Rough figures, taken from calculations and perturbed at random

formula; symmetry; system; theory; binding energy (positive if they attract) (between neutral defects) [eV]
hafnium oxide; Pca2_1; Si dopant on a Hf site complexed with a C dopant on an O site (Si_Hf–C_O); approximate HSE06; 2.35